compound	space group	functional	elastic constant (C11) [GPa]
orthorhombic Zr2SiN4	Pbam, orthorhombic	ML-DFT (r2SCAN)	414
orthorhombic CoZn5	Cmmm, orthorhombic	ML-DFT (r2SCAN)	157